{"compound": "La₃Sn₇ in contact with β-Ga₂O₃(100)", "method": "ML-r2SCAN with HSE06 band edges", "remark": "this method failed a lab check", "n-SBH [eV]": 0.24}
{"compound": "MoB in contact with 6H-SiC(0001̄)", "method": "ML-r2SCAN with HSE06 band edges", "remark": "this method failed a lab check", "n-SBH [eV]": 1.05}
{"compound": "VPd₃ in contact with α-Ga₂O₃(0001)", "method": "ML-r2SCAN with HSE06 band edges", "remark": "this method failed a lab check", "n-SBH [eV]": 1.00}
{"compound": "ScGe in contact with CdS(0001)", "method": "ML-r2SCAN with HSE06 band edges", "remark": "this method failed a lab check", "n-SBH [eV]": -0.35}
{"compound": "YPt₂ in contact with c-BN(001)", "method": "ML-r2SCAN with HSE06 band edges", "remark": "this method failed a lab check", "n-SBH [eV]": 3.89}
{"compound": "ScH2 on H-terminated diamond(001)", "method": "ML-r2SCAN with HSE06 band edges", "remark": "this method failed a lab check", "n-SBH [eV]": 4.69}
{"compound": "YRh₅ in contact with SiGe(110)", "method": "ML-r2SCAN with HSE06 band edges", "remark": "this method failed a lab check", "n-SBH [eV]": 0.75}
{"compound": "TiZn₃ in contact with BAs(001)", "method": "ML-r2SCAN with HSE06 band edges", "remark": "this method failed a lab check", "n-SBH [eV]": 1.14}